ML estimates for possibly hypothetical materials.

ML-r2SCAN run on Ba8SrY2Al6Si4 in Imm2 finished: reflectance at the dip = 42.1 %
ML-r2SCAN run on WCu2Pt2 in C2/m finished: reflectance at the dip = 55.6 %
ML-r2SCAN run on IrRh4Sc5 in P4/mmm finished: reflectance at the dip = 27.1 %
ML-r²SCAN+rVV10 run on Sc8As3Te3Se in R-3m finished: reflectance at the dip = 27.7 %
ML-r2SCAN run on AcFe2Ge2 in I4/mmm finished: reflectance at the dip = 40.3 %
ML-r2SCAN run on Hf2PtRhSr in I-4m2 finished: reflectance at the dip = 36.8 %
ML-r2SCAN run on YCaB12 in P4/mmm finished: reflectance at the dip = 8.7 %
ML-r2SCAN run on CuErSb in P-62m finished: reflectance at the dip = 42.5 %
ML-r2SCAN run on Rh4Pt6Pd3V2Nb5 in Cm finished: reflectance at the dip = 57.3 %
ML-r2SCAN run on MoNbSb in P4/nmm finished: reflectance at the dip = 52.2 %
ML-r2SCAN run on LaNi2Al2 in I4/mmm finished: reflectance at the dip = 48.4 %
ML-r2SCAN run on Sn4In3CeBa2 in P-4m2 finished: reflectance at the dip = 52.1 %
ML-r2SCAN run on NbLaO3 in Pnma finished: reflectance at the dip = 14.0 %
ML-r²SCAN+rVV10 run on Sn2ReMgSe3S in I4mm finished: reflectance at the dip = 35.8 %
ML-r2SCAN run on AuInBa4 in P4/mmm finished: reflectance at the dip = 31.5 %
ML-r2SCAN run on BiCu5La12 in Immm finished: reflectance at the dip = 48.2 %
ML-r2SCAN run on Bi7TaNp2Hf in I4mm finished: reflectance at the dip = 52.6 %
ML-r2SCAN run on PtHfScCa in F-43m finished: reflectance at the dip = 38.0 %
ML-r2SCAN run on Ni16MgLa2 in P-42_1m finished: reflectance at the dip = 54.8 %
ML-r²SCAN+rVV10 run on BiRuBa3 in Pm-3m finished: reflectance at the dip = 36.2 %
ML-r2SCAN run on GaTiTaC in R-3 finished: reflectance at the dip = 45.4 %
ML-r2SCAN run on AlTi4PN2 in P-6m2 finished: reflectance at the dip = 50.2 %
ML-r2SCAN run on Sn2Nb15Ti9Ge16 in P-62m finished: reflectance at the dip = 45.9 %
ML-r2SCAN run on ordered SrZn2In0.5Al1.5 in P-4m2 finished: reflectance at the dip = 50.9 %
ML-r2SCAN run on RuMgGe2 in Cmcm finished: reflectance at the dip = 45.4 %
ML-r²SCAN+U run on NiZn2O4 in I4/mmm finished: reflectance at the dip = 16.5 %
ML-r2SCAN run on In3Ru2MgCa2 in Cm finished: reflectance at the dip = 48.0 %
ML-r2SCAN run on Pt2Cu2CoZr2Mg in Imm2 finished: reflectance at the dip = 46.5 %
ML-r2SCAN run on Cu4YBa in Pmmm finished: reflectance at the dip = 42.8 %
ML-r²SCAN+rVV10 run on ZrLa3O in Pm-3m finished: reflectance at the dip = 62.3 %
ML-r2SCAN run on Ta2HgTe4 in C2/m finished: reflectance at the dip = 32.4 %
ML-r2SCAN run on Sr2CaZn2Si4Ni in I-4m2 finished: reflectance at the dip = 38.4 %